Output of a DFT surrogate for known or invented materials:

compound	symmetry	case	theory	remark	result
crystalline MoTaN2/a-SiO2 stack	-	-	ML-r2SCAN meta-GGA	a learned potential made the glass	unrelaxed work of separation 0.70 J m-2
CuNiO2	Pmmn, orthorhombic	(100)-oriented surface	ML-r2SCAN+U+rVV10	-	ionization potential (IP) 5.21 eV
VRu3	P-6m2, hexagonal	migration of the Ru vacancy, path: the easiest	ML-r2SCAN on a learned potential's paths	-	diffusion energy barrier 1.47 eV
GeTl	P6/mmm, hexagonal	(10-12)-oriented surface	ML-r2SCAN meta-GGA	-	E_surf 0.31 J m-2
BaSb2O2(P2O7)2	P2_1/c, monoclinic	300 K	ML-r2SCAN+U	-	lattice thermal conductivity κl in the absence of isotopic disorder 1.61 W/m·K
Ba4Mg3Ag	P4/mmm	-	ML-r2SCAN meta-GGA	-	formation energy per atom -0.08 eV per atom
TaAs3O4	P-43m, cubic	-	ML-r2SCAN meta-GGA	-	formation energy per atom -1.48 eV per atom
Ga/CdTe (110)	-	-	ML-r2SCAN meta-GGA	-	interfacial energy per unit area (γ_int) 0.56 J m-2
β-Al1.5In0.25Ga0.25O3/β-In0.25Al0.75GaO3 heterostructure on a (010) β-Al0.25In0.25Ga1.5O3 substrate	-	-	an ML model of a dielectric-dependent hybrid+SOC	this method failed a lab check	valence band offset ΔEv (positive if lower in β-Al0.75In0.25GaO3) -0.21 eV
Ca2TiO4	Pnma	Ta on Ti's site	ML-r2SCAN with HSE06 band edges	further charges may be stable	(1+/0) level relative to the valence band maximum 4.86 eV
RbPm4SiPoO11	C2/c, monoclinic	-	ML-r2SCAN meta-GGA	-	bulk modulus B0 109 GPa
OPd2Sn	P6_3/mmc, hexagonal	-	ML-r2SCAN meta-GGA	-	rigidity modulus 33.0 GPa
Sr4MgAl6SnPt8	P4_2/mnm, tetragonal	-	ML-r2SCAN meta-GGA	-	rigidity modulus 31.5 GPa
amorphous zinc-germanium-tellurium (19 at.% Zn, 37 at.% Ge and 44 at.% Te)	-	-	ML-r2SCAN+rVV10	a learned potential made the glass	volumetric mass density 5.44 g/cm3
BaB2O4	P6_322, hexagonal	(0001)-oriented surface	an ML model of the study of adsorption in HSE06+D4 (starting from r2SCAN's structures)	-	E_ads(H) from HSE06+D4 1.61 eV
monolayer PtSe2 contacted by Ag (100)	-	-	ML-r2SCAN+rVV10 with HSE06 band edges	this method failed a lab check	Ec − EF at the interface 0.75 eV